Surrogate-model predictions

surrogate r²SCAN+rVV10 gives a film of Ag(100) on Pt2B(10-10) an interfacial work of separation of 2.44 J/m².

surrogate r²SCAN+rVV10 gives Ce(111)/W2C(111) (ζ-Fe2N structure) (remark: this method has passed no lab check, and failed one on pairs that react) an interfacial work of separation of 3.69 J/m².

surrogate r²SCAN+rVV10 predicts that a film of Ta3N5(001) on trigonal SiO2(10-10) has an interfacial work of separation of 2.93 J/m².

surrogate r²SCAN+rVV10 gives a film of Ta2GaC(0001) on TiC(100) an interfacial work of separation of 4.29 J/m².

surrogate r²SCAN+rVV10 predicts that a film of CuAl2(110) on TiSb2(110) has an interfacial work of separation of 1.84 J/m².

surrogate r²SCAN+rVV10 predicts that P-6m2 InSe(0001) on R3m Sb2TeSe2(0001) has an interfacial work of separation of 0.28 J/m².

surrogate r²SCAN+rVV10 predicts that CoAl(110)/W2C(101) (ζ-Fe2N structure) (remark: this method has passed no lab check, and failed one on pairs that react) has an interfacial work of separation of 3.74 J/m².

surrogate r²SCAN+rVV10 predicts that a film of HfRu(110) on Ru7B3(11-20) has an interfacial work of separation of 5.19 J/m².

surrogate r²SCAN+rVV10 gives a film of Er(0001) on PtSn2(111) an interfacial work of separation of 2.62 J/m².

surrogate r²SCAN+rVV10 gives a film of CsCuO(100) on SiO2(001) [I-42d] an interfacial work of separation of 2.41 J/m².

surrogate r²SCAN+rVV10 predicts that a film of MgV2O6(001) on RuGa2(001) has an interfacial work of separation of 1.31 J/m².

surrogate r²SCAN+rVV10 gives a film of body-centered cubic W(110) on Si2N2O(010) (remark: this method failed a lab check: work of separation) an interfacial work of separation of 2.62 J/m².

surrogate r²SCAN+rVV10 gives P42/mnm TiO2(110) on F-43m BP(110) an interfacial work of separation of 0.88 J/m².

surrogate r²SCAN+rVV10 gives a film of hexagonal ZnS(0001)B on Ca2PI(0001) an interfacial work of separation of 0.2 J/m².

surrogate r²SCAN+rVV10 predicts that a film of CaMg2As2(10-11) on AlInN2(110) [wurtzite (10-10)] has an interfacial work of separation of 1.39 J/m².

surrogate r²SCAN+rVV10 gives a film of As(0001) on monoclinic BiVO4(11-1) (remark: this method failed a lab check: work of separation) an interfacial work of separation of 0.32 J/m².

surrogate r²SCAN+rVV10 gives a film of ZrH2(101) on ZnO(11-20) (remark: this method failed a lab check: work of separation) an interfacial work of separation of 1.66 J/m².

surrogate r²SCAN+rVV10 gives P63/mmc Ru(0001) on P63/mmc NbSe2(0001) an interfacial work of separation of 1.9 J/m².

surrogate r²SCAN+rVV10 predicts that Fm-3m Rb2Se(111) on Pm-3m Ca3BiN(110) has an interfacial work of separation of 0.51 J/m².

surrogate r²SCAN+rVV10 predicts that a film of Co2FeAl(100) on MgB2(10-11) has an interfacial work of separation of 4.2 J/m².

surrogate r²SCAN+rVV10 predicts that a film of Pt2B(0001) on ErMg(111) has an interfacial work of separation of 3.94 J/m².

surrogate r²SCAN+rVV10 predicts that a film of CoSi(111) on TbTe(100) has an interfacial work of separation of 2.08 J/m².

surrogate r²SCAN+rVV10 gives a film of Cs2ZrCl6(100) on TlAlF4(001) an interfacial work of separation of 0.18 J/m².

surrogate r²SCAN+rVV10 gives a film of SrZnO2(001) on BaSiO3(001) an interfacial work of separation of 1.33 J/m².

surrogate r²SCAN+rVV10 gives a film of FeAl6(100) on CoSn2(101) an interfacial work of separation of 1.83 J/m².

surrogate r²SCAN+rVV10 gives a film of Pt(111) on ZrB2(10-11) an interfacial work of separation of 4.51 J/m².

surrogate r²SCAN+rVV10 gives a film of CuAl2(110) on CaO2H2(0001) (remark: this method failed a lab check: work of separation) an interfacial work of separation of 0.77 J/m².

surrogate r²SCAN+rVV10 predicts that a film of TaIr3(100) on SmSI(0001) (remark: this method failed a lab check: work of separation) has an interfacial work of separation of 0.87 J/m².

surrogate r²SCAN+rVV10 predicts that I4/mmm TiAl3(101) on Pm-3m ErMg(111) has an interfacial work of separation of 2.83 J/m².

surrogate r²SCAN+rVV10 predicts that Pb(111) on ZrN(110) (rock salt structure) (remark: this method has passed no lab check, and failed one on pairs that react) has an interfacial work of separation of 1.77 J/m².

surrogate r²SCAN+rVV10 predicts that a film of WB(001) on Y2Ge2O7(001) (remark: this method failed a lab check: work of separation) has an interfacial work of separation of 1.29 J/m².

surrogate r²SCAN+rVV10 predicts that a film of β-Co(111) on SnO2(101) (remark: this method failed a lab check: work of separation) has an interfacial work of separation of 2.35 J/m².